Estimated by a model fitted to DFT

Q: What does ML-HSE06 give for the Li_Be-N_O pair in wurtzite BeO?
A: The binding energy (Fermi level at the valence band's top) is 2.43 eV.

Q: What does ML-predicted HSE06 give for Hf in place of one In atom beside a Ga_O substitution in bixbyite In2O3?
A: The stabilization energy of the pair in Ga_O(+3) + Hf_In(+1) → Ga_O–Hf_In(+4) is -1.06 eV.

Task: estimate the ML-estimated HSE06 result for the first-neighbour pair formed by Ni at an interstitial site and the Sr-on-Zr substitution in monoclinic ZrO2.
Answer: complex binding energy for total charge +1 1.4 eV

Task: estimate the ML-predicted HSE06 result for As on C's site next to B on C's site in 4H-SiC.
Answer: binding energy (positive if they attract) (Fermi level at mid-gap) 0.52 eV

Q: What does ML-estimated HSE06 give for O at an interstitial site immediately neighbouring a single Fe interstitial in β-Si3N4?
A: The binding energy (positive if they attract) (Fe_i(+1) + O_i(0) → Fe_i–O_i(+1)) is 1.26 eV.

Task: estimate the ML-predicted HSE06 result for a complex of substitutional Zn on the Ga site and Se on the N sublattice at nearest-neighbour separation in α-GaN.
Answer: binding energy (attraction positive) for Se_N(+1) + Zn_Ga(-1) → Se_N–Zn_Ga(0) 0.83 eV

Task: estimate the ML-predicted HSE06 result for Si at a Ge site next to an extra, interstitial N atom in diamond-cubic Ge (space group Fd-3m).
Answer: binding energy of the complex formed via Si_Ge(0) + N_i(-1) → Si_Ge–N_i(-1) 0.54 eV

Q: What does ML-predicted HSE06 give for a nearest-neighbor pair of a Se_O substitution and As at a Si site in α-quartz SiO2?
A: The stabilization energy of the pair in As_Si(-1) + Se_O(0) → As_Si–Se_O(-1) is 1.16 eV.